a NiSi₂(111) contact to monolayer α-In₂Se₃ (tetrahedral In down) was studied in ML-r2SCAN+rVV10 with HSE06 band edges (remark: this method failed a lab check), where its n-SBH equals 0.51 eV.
glassy Ge₂₀Se₅₉Te₂₁ was studied in ML-HSE06 (remark: a learned potential made the glass), where its estimated bandgap without tail states equals 1.98 eV.
ScAuSn(110) with a hexagonal MoS₂(0001) overlayer was studied in ML-r2SCAN+rVV10 with HSE06 band edges, where its valence band offset of MoS₂ with respect to ScAuSn equals -1.03 eV.
Al₅TaTi₂ (space group I4/mmm, no. 139) was studied in ML-r2SCAN, where its estimated bandgap energy equals 0.00 eV.